Surrogate-model predictions for known or invented materials (not simulated directly)

ML-r2SCAN+rVV10 with HSE06 band edges gives the CuPd (110)/BaO-terminated BaTiO3 (001) interface an electron injection barrier of 1.97 eV. ML-HSE06 + spin-orbit coupling predicts that AlAs0.625Sb0.375/Si0.1875Ge0.71875Sn0.09375 on Ge(110) (remark: this method failed a lab check) has a valence band offset of AlAs0.625Sb0.375 with respect to Si0.1875Ge0.71875Sn0.09375 of -0.59 eV. ML-HSE06 gives AuMo3(BO3)4 in R3 an electronic contribution to the dielectric constant of 4.52. ML-r²SCAN gives CrTa on a-Al2O3 (remark: a learned potential made the glass) an unrelaxed work of separation of 2.83 J m-2. ML-r²SCAN gives the (10-1) surface of Ti16Sn3WO40 in P1 a γ_surf of 1.05 J m-2. ML-HSE06 gives Rb2TcBrCl5 in I4mm an estimated energy band gap of 3.05 eV. ML-r2SCAN+rVV10 predicts that tetragonal Zr3GeO8 (001) covered by hexagonal MoTe2 (0001) (remark: this method failed a lab check) has a work of separation (WoS) of 0.36 J m-2. ML-r²SCAN predicts that the (010) face of LiVMoS6 in Cm has a r²SCAN ΔE_ads(H) of -0.53 eV. ML-r²SCAN gives the (311) face of Hf3CuPd4Pb4 in P-43m a γ_surf of 1.32 J m-2. ML-r²SCAN gives amorphous La45Al41Te14 oxide (remark: a learned potential made the glass) a formation energy of -3.12 eV/atom. ML-r2SCAN+D3 predicts that a-Ge–Te–S (32 at.% Ge, 6 at.% Te and 62 at.% S) (remark: a learned potential made the glass) has an estimated electronic gap not counting tail states of 2.09 eV. ML-r2SCAN+rVV10 predicts that the (001) surface of B5InSb2 in I4/mcm has a workfunction of 4.22 eV. ML-r2SCAN with HSE06 band edges gives a LaPt2/Ge (001) stack (remark: this method failed a lab check) an electron injection barrier of 0.38 eV. ML-r²SCAN predicts that the Ti(Zr) alloy at 600 K has a GB segregation free energy of -0.16 eV. ML-r²SCAN gives K6PS5Cl in Cc an enthalpy of formation of -1.35 eV/atom. ML-r²SCAN predicts that LaIr2Ga2 in I4/mmm has an unscreened plasma frequency of 4.63 eV.